Estimated by a model fitted to DFT

Task: estimate the ML-estimated r2SCAN+rVV10 result for Fd-3m Ti2C(110)/P4/mbm Mo3B2(201).
Answer: ideal work of separation (W_sep) 4.32 J/m^2

Task: estimate the ML-estimated r2SCAN+rVV10 result for the interface between Li(110) and TaSi2(11−21) (remark: this method has passed no lab check, and failed one on pairs that react).
Answer: separation work 2.18 J/m^2

Q: What does ML-estimated r2SCAN+rVV10 give for Pm-3m PaIr3(111) on P3121 Se(10-10) (remark: this method failed a lab check: work of separation)?
A: The ideal work of separation (W_sep) is 2.58 J/m^2.

Q: What does ML-estimated r2SCAN+rVV10 give for Immm V3B4(001) on P63/mmc Ti(10-11)?
A: The ideal work of separation (W_sep) is 5.35 J/m^2.

Task: estimate the ML-estimated r2SCAN+rVV10 result for R-3m B13C2(01-12)/Imma BaAg2(011).
Answer: ideal work of separation (W_sep) 2.2 J/m^2

Task: estimate the ML-estimated r2SCAN+rVV10 result for I4/mmm MoSi2(101)/R-3m RbHoSe2(10-14) (remark: this method failed a lab check: work of separation).
Answer: ideal work of separation (W_sep) 0.91 J/m^2

Q: What does ML-estimated r2SCAN+rVV10 give for R-3c Ga2O3(10-11)/R-3m CuGaO2(11-20)?
A: The ideal work of separation (W_sep) is 1.78 J/m^2.

Task: estimate the ML-estimated r2SCAN+rVV10 result for I4/m Hf5Te4(100)/Ibam Ti6Ge5(010).
Answer: ideal work of separation (W_sep) 1 J/m^2

Task: estimate the ML-estimated r2SCAN+rVV10 result for Pm-3m TbHg(110)/I4/mmm Pa(101).
Answer: ideal work of separation (W_sep) 2.87 J/m^2

Task: estimate the ML-estimated r2SCAN+rVV10 result for P63/mmc Sm(0001) on I-42d ZnGeP2(101) (remark: this method failed a lab check: work of separation).
Answer: ideal work of separation (W_sep) 2.38 J/m^2

Q: What does ML-estimated r2SCAN+rVV10 give for Pnnm CuSe2(001)/P-62m Pt2Ge(10-11)?
A: The ideal work of separation (W_sep) is 1.52 J/m^2.

Task: estimate the ML-estimated r2SCAN+rVV10 result for Pnma NiGe(011)/I4/mcm BaTe2(112) (remark: this method failed a lab check: work of separation).
Answer: ideal work of separation (W_sep) 0.98 J/m^2